These calculated values have been blurred a little, so none is exact.

For As for Si in the film (site 11, with 8 Ti and 1 Si as neighbours) at a contact of amorphous Ti0.50Si0.50 on Si, sample 14, the electron injection barrier shift expected from approximate HSE06+SOC is 0.02 eV.
Note that the approximate r2SCAN (VASP, relaxed) electron injection barrier shift for the In-for-Si substitution at plane 5, site 1 (4-fold coordinated by Si) in a-Ti0.50Si0.50-on-Si contact sample 2 is about 0.73 eV.
Approximate r2SCAN (VASP, relaxed) electron injection barrier shift for an amorphous Ti0.50(Si,Ge)0.50 contact on Si0.5Ge0.5 (sample 11) with Ga next to 1 Ti, 3 Ge and 1 Si atoms at void site 1 of the film: -0.1 eV.
The approximate HSE06+SOC result for the electron injection barrier shift of P for Si in plane 1 (site 1, with 2 Pt and 2 Si as neighbours) at a contact of amorphous Pt0.50Si0.50 on Si, sample 3 is about -0.2 eV.
